Machine-learning estimates, not calculations

Task: estimate the ML-estimated HSE06 result for the C_N-Te_N pair in beta-Si3N4 [P63/m].
Answer: binding energy (positive if they attract) (C_N(0) + Te_N(+1) → C_N–Te_N(+1)) 0.51 eV

Q: What does ML-HSE06 give for F on the O sublattice immediately neighbouring an extra Li atom between lattice sites in o-HfO2 [Pca21]?
A: The binding energy (positive if they attract) (F_O(-1) + Li_i(-2) → F_O–Li_i(-3)) is 0.93 eV.

Task: estimate the ML-predicted HSE06 result for a Li interstitial next to an extra, interstitial Ni atom in 4H-SiC.
Answer: charge-neutral pair binding energy 1.31 eV

Task: estimate the ML-predicted HSE06 result for C on N's site next to interstitial Na in Si2N2O [Cmc21].
Answer: fixed-charge binding energy for C_N(0) + Na_i(+1) → C_N–Na_i(+1) 0.11 eV